Learned estimates of DFT results (not calculations):

With ML-r²SCAN, we obtain for Hf15Nb33Ge31C [Cm] an electron-phonon resistivity at 300 K of 63 μΩ-cm.
With ML-r2SCAN+rVV10 with HSE06 band edges, we obtain for Li substituting for Cu in Cu3NbS4 [I-4, #82] (at the defect's most favorable μ limit) (remark: further charges may be stable) an energy of defect formation with the Fermi level at the gap centre of 0.2 eV.
With ML-r²SCAN, we obtain for GeTaWIr [F-43m, #216] an estimated electronic band gap of 0.0 eV.
Calculations on the Pt(001)/La-terminated La2SiO5(010) (X1 oxyorthosilicate type) interface with ML-r2SCAN+rVV10 with HSE06 band edges yield an electron injection barrier of 3.3 eV.
Calculations on K2LiAlH6 [Fm-3m] with ML-r2SCAN+rVV10 yield a hole effective mass of 0.9 m₀.
With ML-r2SCAN+U, we obtain for the (112) surface of SrNiCuF6 [C2/c] (from the bulk band edges) an IP of 6.9 eV.
Calculations on HfMnC [P3m1] with ML-r²SCAN yield an estimated electronic band gap of 0.0 eV.
Calculations on ThTiIn3Ga3N8 [P63/mmc] with ML-r2SCAN, from the Fermi surface yield an average plasma frequency ωp of 2.3 eV.